These calculated values have been blurred a little, so none is exact

approximate HSE run on 4H-SiC, complex of a Si monovacancy and B replacing Si (V_Si–B_Si) (remark: B_Si–v_Si(-4) may not be converged; B_Si–v_Si can rearrange into a lower defect; v_Si can rearrange into a lower defect) finished: binding energy (positive if they attract) (B_Si(-1) + v_Si(-3) → B_Si–v_Si(-4)) = -0.31 eV
approximate HSE run on A-La2O3, complex of a La monovacancy and Ge replacing La (V_La–Ge_La) (remark: the host may rearrange around Ge_La–v_La(0); Ge_La–v_La can rearrange into a lower defect) finished: transition level above valence band (0/-2) = 0.65 eV
approximate HSE run on 2H-WSe2, complex of H in an interstitial position and a Se monovacancy (H_i–V_Se) finished: transition level above valence band (0/-1) = 0.69 eV
approximate HSE run on zinc-blende BN, Cl hopping between interstitial positions, q = -1 (remark: The final single points moved r2SCAN's barrier by +0.13 eV, so it depends on the k-points, or on which electronic state a run finds; At the highest saddle the closed shell isn't the lowest electronic state; If the spin changes on the way, to 2 unpaired electrons, the barrier in r2SCAN in the smaller cell could be as low as 2.69 eV) finished: migration barrier (in all three dimensions) = 2.86 eV
approximate HSE run on corundum (Al2O3), complex of Hf replacing Al and Ca replacing Al (Hf_Al–Ca_Al) finished: binding energy (positive if they attract) (Ca_Al(0) + Hf_Al(+1) → Ca_Al–Hf_Al(+1)) = 0.55 eV
approximate HSE run on polar orthorhombic HfO2 [Pca21, #29], complex of Ta replacing Hf and N replacing O (Ta_Hf–N_O) (remark: the host may rearrange around N_O–Ta_Hf(+6); N_O–Ta_Hf(+6) may not be converged; the host may rearrange around N_O(+5); N_O(+5) may not be converged) finished: binding energy (positive if they attract) (N_O(+5) + Ta_Hf(+1) → N_O–Ta_Hf(+6)) = -0.39 eV
approximate HSE run on wurtzite AlN [P63mc], Zn on Al's site next to a vacancy of Al (remark: Zn_Al–v_Al can rearrange into a lower defect) finished: transition level above valence band (-2/-3) = 2.59 eV
approximate HSE run on zinc-blende GaP, complex of a P monovacancy and Te replacing P (V_P–Te_P) (remark: Te_P–v_P can rearrange into a lower defect) finished: transition level below conduction band (+2/0) = 1.16 eV
approximate HSE run on zinc-blende GaAs [F-43m, #216], complex of Cu replacing Ga and C replacing As (Cu_Ga–C_As) finished: binding energy (positive if they attract) (C_As(-1) + Cu_Ga(-1) → C_As–Cu_Ga(-2)) = -0.77 eV
approximate HSE run on wurtzite GaN [P63mc, #186], complex of Si replacing Ga and C replacing Ga (Si_Ga–C_Ga) (remark: at or just beyond a band edge in HSE06) finished: transition level above valence band (+1/0) = 3.36 eV
approximate HSE run on HfSiO4 [I41/amd, #141], complex of La replacing Hf and Al replacing Si (La_Hf–Al_Si) (remark: Al_Si–La_Hf can rearrange into a lower defect) finished: transition level above valence band (0/-1) = 0.81 eV
approximate HSE run on baddeleyite (ZrO2), complex of a Zr monovacancy and Cl replacing O (V_Zr–Cl_O) (remark: Cl_O–v_Zr can rearrange into a lower defect) finished: transition level above valence band (-1/-3) = 2.11 eV
approximate HSE run on argutite (GeO2), complex of an O monovacancy and Ga replacing Ge (V_O–Ga_Ge) finished: binding energy (positive if they attract) (Fermi level at the valence band's top) = 1.15 eV
approximate HSE run on bixbyite In2O3 [Ia-3, #206], complex of Ge replacing In and C replacing O (Ge_In–C_O) (remark: the host may rearrange around C_O–Ge_In(+7); C_O–Ge_In(+7) may not be converged; the host may rearrange around C_O–Ge_In(+5); C_O–Ge_In(+5) may not be converged) finished: transition level above valence band (+7/+5) = 0.86 eV
approximate HSE run on Cu2O [Pn-3m], Zn on Cu's site next to Zn on Cu's site finished: transition level above valence band (+1/0) = 1.08 eV
approximate HSE run on ordered Hf0.5Zr0.5O2 [Pc, #7], complex of Mg replacing Hf and F replacing O (Mg_Hf–F_O), an ordered alloy (remark: the host may rearrange around F_O–Mg_Hf(+1)) finished: transition level above valence band (+1/-1) = 1.41 eV
approximate r²SCAN run on wurtzite ZnO, V_Zn-mediated In_Zn diffusion, q = -1 finished: migration barrier (within the (0 0 1) plane) = 1.08 eV
approximate HSE run on anatase (TiO2), complex of Y replacing Ti and N replacing O (Y_Ti–N_O) finished: transition level below conduction band (+1/-2) = 1.34 eV
approximate HSE run on SnO2 [P42/mnm], Pt migration by the interstitial mechanism, rutile, charge +2 finished: migration barrier (along [0 0 1]) = 1.06 eV
approximate HSE run on β-Si3N4, Hf hopping between interstitial positions, q = +2, unpaired electrons: 2 finished: migration barrier (along [0 0 1]) = 0.52 eV
approximate HSE run on diamond cubic Si, complex of substitutional N and substitutional Ge (N_Si–Ge_Si) finished: binding energy (positive if they attract) (Ge_Si(0) + N_Si(-1) → Ge_Si–N_Si(-1)) = -0.12 eV
approximate HSE run on zinc-blende InP, complex of a P monovacancy and O replacing P (V_P–O_P) (remark: the host may rearrange around O_P–v_P(+2)) finished: binding energy (positive if they attract) (Fermi level at the valence band's top) = -0.34 eV
approximate HSE run on bixbyite Sc2O3, Al hopping between interstitial positions, q = +3 finished: migration barrier (in all three dimensions) = 1.82 eV
approximate HSE run on alpha-quartz SiO2 [P3221, #154], complex of K in an interstitial position and Ga replacing Si (K_i–Ga_Si) finished: binding energy (positive if they attract) (between neutral defects) = 6.8 eV
approximate HSE run on molybdenite (MoS2) [P63/mmc, #194], complex of O replacing S and N replacing S (O_S–N_S) finished: binding energy (positive if they attract) (Fermi level at the conduction band's bottom) = -0.26 eV
approximate HSE run on sinoite (Si2N2O), complex of a N-on-O antisite defect and C replacing N (N_O–C_N) finished: transition level above valence band (0/-1) = 2.35 eV
approximate HSE run on garnet Al5Y3O12, Ar hopping between interstitial positions, q = 0 (remark: In r2SCAN a form with the displaced host atom further from the guest, or the host further rearranged, lies up to 0.5 eV below the lowest compact form) finished: migration barrier (in all three dimensions) = 0.76 eV
approximate r²SCAN run on fcc Pt, V_Pt-mediated Zr_Pt diffusion finished: migration barrier (in all three dimensions) = 0.93 eV
approximate HSE run on ZnTe [F-43m], Al on Zn's site next to P on Te's site finished: binding energy (positive if they attract) (between neutral defects) = 2.24 eV
approximate HSE run on ZrSiO4 [I41/amd, #141], complex of H in an interstitial position and La replacing Zr (H_i–La_Zr) finished: binding energy (positive if they attract) (Fermi level at mid-gap) = 0.02 eV
approximate HSE run on zinc-blende CdTe, complex of a Cd monovacancy and Na replacing Cd (V_Cd–Na_Cd) finished: transition level above valence band (-1/-3) = 0.85 eV
approximate HSE run on beta-Ga2O3 [C2/m], F on O's site next to F on O's site finished: binding energy (positive if they attract) (F_O(+1) + F_O(+1) → F_O–F_O(+2)) = -0.01 eV